| Crystal | Symmetry | Functional | Direct absorption onset at α = 10 μm⁻¹ [eV] |
|---|---|---|---|
| NaO4RbW | Pc | ML-r2SCAN shifted to the HSE06 gap | 7.00 |